P6/mmm YCu5(10-10) on P63mc AlN(11-20), fit 2 | ML-r2SCAN+rVV10 with HSE06 band edges (remark: this method failed a lab check) | n-SBH: 2.64 eV